Properties predicted by machine learning (not simulated directly).

At the ML-r²SCAN level, La3Zn3Sn2 (Cmcm) shows a volume-normalised absorption cross-section of a small spherical particle in water over 700–1350 nm of 5.57 μm²/μm³. At the ML-r²SCAN level, HoCoCu (Pnma) shows a volume-normalised absorption cross-section of a small spherical particle in water over 700–1350 nm of 4.40 μm²/μm³. At the ML-r²SCAN level, Sr2Mg15Ag2 (R-3m) shows a volume-normalised absorption cross-section of a small spherical particle in water over 700–1350 nm of 2.74 μm²/μm³. According to ML-r²SCAN, Sc2Rh3Ag3 (P63/mmc) has a volume-normalised absorption cross-section of a small spherical particle in water over 700–1350 nm of 4.45 μm²/μm³.